Output of a DFT surrogate for materials that may not exist (not first-principles results).

Fe4Al2C [No. 141], (100) surface plane by an ML model of the study of adsorption in HSE06+D4 (starting from r2SCAN's structures) → ΔE_H* (HSE06+D4) -0.70 eV
HfNbC2 [C2/m], (001) surface by ML-RPBE → RPBE-calculated carbon adsorption energy ΔE_C* 2.53 eV
DyGa [No. 63], (023) surface plane by ML-RPBE → RPBE-calculated nitrogen adsorption energy ΔE_N* -1.22 eV
Fe3Ru5B2 [No. 127], (100) surface plane by ML-BEEF-vdW, on RPBE's structures → BEEF-vdW hydrogen adsorption energy E_ads -0.64 eV
Mn4Pt12B [No. 229], (211) surface plane by ML-RPBE → RPBE-calculated nitrogen adsorption energy ΔE_N* 0.27 eV
K4CrO4 [No. 2], (100) surface plane by ML-r2SCAN → OH adsorption energy using the regularized-restored SCAN (r²SCAN) functional -1.10 eV
V3Ga3Co3B4 [No. 198], (110) surface plane by an ML model of the study of adsorption in HSE06 (starting from r2SCAN's structures) → E_ad of H using HSE06 -0.90 eV
ordered Cs0.5Na0.5Sb [No. 62], (010) surface plane by an ML model of the study of adsorption in HSE06+D4 (starting from r2SCAN's structures) → ΔE_N* (HSE06+D4) 1.61 eV
Mg6Ni16As7 [No. 225], (100) surface plane by an ML model of the study of adsorption in HSE06+D4 (starting from r2SCAN+rVV10's structures) → CO adsorption energy (HSE06+D4) -2.18 eV
Th4C5 [I-42d], (101) surface by ML-RPBE → RPBE-calculated hydrogen adsorption energy ΔE_H* -0.87 eV
Sc3ZrAs4 [No. 221], (110) surface plane by ML-r2SCAN → r²SCAN adsorption energy of H 0.11 eV
Mg4Sn3As4N [F-43m], (111) surface by an ML model of the study of adsorption in HSE06 (starting from r2SCAN's structures) → energy of adsorption of HCOO from the Heyd–Scuseria–Ernzerhof (HSE06) functional -2.16 eV